Learned estimates of DFT results

1. orthorhombic BiPSe₃ [No. 62], neutral Se-site vacancy, Se-rich: ML-r2SCAN+D4 energy of formation 1.11 eV
2. monoclinic NiRh₃Sn₄ [No. 11], neutral Sn-site vacancy, Sn-rich: ML-r²SCAN energy of formation 2.59 eV
3. tetragonal B₄Ir₄Zn [No. 86], neutral Ir-site vacancy, Ir-rich: ML-r²SCAN energy of formation 2.29 eV
4. rhombohedral Cd₂FeO₆Te [No. 146], neutral O-site vacancy, O-rich: ML-r2SCAN+U energy of formation 2.73 eV
5. Fe2CoPt8 [C2/m], neutral Co vacancy, Co-rich: ML-r²SCAN energy of formation 1.22 eV
6. monoclinic FrF·4H₂O [No. 14], neutral Fr-site vacancy, Fr-rich: ML-r2SCAN+rVV10 energy of formation 5.89 eV
7. orthorhombic CuPt₅ [No. 65], neutral Cu-site vacancy, Cu-rich: ML-r²SCAN energy of formation 1.16 eV
8. orthorhombic Lu₂MnO₁₀PtSi₂ [No. 63], neutral O-site vacancy, O-rich: ML-r²SCAN energy of formation 3.25 eV
9. orthorhombic Co₂NbSe₂ [No. 62], neutral Se-site vacancy, Se-rich: ML-r2SCAN+rVV10 energy of formation 2.96 eV
10. rhombohedral BeCaO₆Ti₂ [No. 146], neutral O-site vacancy, O-rich: ML-r²SCAN energy of formation 6.06 eV
11. orthorhombic Au₂MgPd₂ [No. 62], neutral Au-site vacancy, Au-rich: ML-r²SCAN energy of formation 1.08 eV
12. PbTiO3 [Pcca], neutral Ti vacancy, Ti-rich: ML-r²SCAN energy of formation 12.15 eV
13. monoclinic CaCrCuS₃ [No. 11], neutral S-site vacancy, S-rich: ML-r²SCAN energy of formation 2.78 eV
14. rhombohedral HgS [No. 160], neutral S-site vacancy, S-rich: ML-r²SCAN energy of formation 1.16 eV
15. rhombohedral AgAlPd₄ [No. 148], neutral Ag-site vacancy, Ag-rich: ML-r²SCAN energy of formation 1.00 eV
16. trigonal Ba₃CeO₉U₂ [No. 156], neutral Ce-site vacancy, Ce-rich: ML-r2SCAN+U energy of formation 4.23 eV
17. orthorhombic Ge₆Ir₆Sc [No. 38], neutral Ir-site vacancy, Ir-rich: ML-r²SCAN energy of formation 0.60 eV
18. trigonal AsN₂U₂ [No. 164], neutral N-site vacancy, N-rich: ML-r²SCAN energy of formation 3.02 eV
19. ErCo2Ge2 [I4/mmm], neutral Co vacancy, Co-rich: ML-r²SCAN energy of formation 0.74 eV
20. cubic CoPtSn [No. 216], neutral Co-site vacancy, Co-rich: ML-r²SCAN energy of formation 0.01 eV
21. cubic GeSi [No. 216], neutral Ge-site vacancy, Ge-rich: ML-r²SCAN energy of formation 3.35 eV
22. orthorhombic KO₅PSn [No. 33], neutral K-site vacancy, K-rich: ML-r²SCAN energy of formation 5.53 eV
23. trigonal Hf₃La₂O₉ [No. 165], neutral O-site vacancy, O-rich: ML-r²SCAN energy of formation 6.60 eV
24. tetragonal LiMn₂Pt₂Rh [No. 123], neutral Li-site vacancy, Li-rich: ML-r²SCAN energy of formation 1.94 eV
25. orthorhombic S₃SbSc [No. 62], neutral S-site vacancy, S-rich: ML-r2SCAN+rVV10 energy of formation 2.15 eV
26. orthorhombic BaSi [No. 63], neutral Ba-site vacancy, Ba-rich: ML-r²SCAN energy of formation 1.90 eV
27. trigonal Ca₂I₆Mg [No. 162], neutral Mg-site vacancy, Mg-rich: ML-r2SCAN+rVV10 energy of formation 5.66 eV
28. Mn5Ni8Sn3 [R-3m], neutral Mn vacancy, Mn-rich: ML-r²SCAN energy of formation 0.86 eV
29. orthorhombic SZn [No. 63], neutral S-site vacancy, S-rich: ML-r2SCAN+D4 energy of formation 3.06 eV
30. monoclinic O₆PuS [No. 15], neutral O-site vacancy, O-rich: ML-r2SCAN+rVV10 energy of formation 1.86 eV
31. monoclinic O₇Re₂W [No. 5], neutral O-site vacancy, O-rich: ML-r2SCAN+U energy of formation 4.20 eV
32. beta-Li₃O₄V, neutral O-site vacancy, O-rich: ML-r²SCAN energy of formation 5.73 eV